The (10$\bar{1}$1) surface of ZrSb [P6$_{3}$/mmc] was studied in ML-DFT (r2SCAN), where its workfunction equals 3.4 eV.

The (0 0 1) surface of Ni$_{3}$Cu$_{2}$ [C2/m] was studied in ML-DFT (r2SCAN), where its workfunction equals 4.6 eV.

The (0001) surface of Hf$_{3}$MoIr$_{2}$ [P$\bar{3}$m1] was studied in ML-DFT (r2SCAN), where its workfunction equals 3.6 eV.

The (0 0 1) surface of RuPtO$_{4}$ [Pnma] was studied in ML-r²SCAN+rVV10, where its workfunction equals 6.4 eV.

Within ML-DFT (r2SCAN), the (110) surface of Ca2Pd4Sn3 [Cmce] is found to have a workfunction of 3.8 eV.

The (101) surface of Ce5AlSi3Te7Au3 [P4/mmm] was studied in ML-r²SCAN+rVV10, where its workfunction equals 4.1 eV.

The (10$\bar{1}$0) surface of HfTaSn [P$\bar{6}$2m] was studied in ML-DFT (r2SCAN), where its workfunction equals 4.3 eV.

The (0 0 1) surface of CsCaPb$_{6}$ [P4/mmm] was studied in ML-DFT (r2SCAN), where its workfunction equals 2.1 eV.

The (0001) surface of Ba8PdAu3 [R-3m] was studied in ML-DFT (r2SCAN), where its workfunction equals 2.5 eV.

Within ML-DFT (r2SCAN), the (0001) surface of Cu$_{3}$Be$_{8}$Zn [R3m] is found to have a workfunction of 4.8 eV.

The (10-10) surface of Ti3Zn2In3 [P-62m] was studied in ML-DFT (r2SCAN), where its workfunction equals 4.3 eV.

The (2 2 1) surface of Ta$_{6}$InSb [Pm$\bar{3}$] was studied in ML-DFT (r2SCAN), where its workfunction equals 4.0 eV.